| Formula | Functional | Remark | Formation energy per atom (E_form) [eV atom⁻¹] |
|---|---|---|---|
| amorphous Fe65Sr35 oxynitride with 26% N | ML-r2SCAN+rVV10 | a learned potential made the glass | -1.87 |
| amorphous Ge57S32Te11 | ML-r2SCAN+rVV10 | a learned potential made the glass | -0.04 |
| amorphous Si24.8Al6.8B6O50N12.5 | ML-r2SCAN+rVV10 | a learned potential made the glass | -2.49 |
| amorphous Ge41Ag30In29 oxide | ML-r2SCAN+rVV10 | a learned potential made the glass | -1.53 |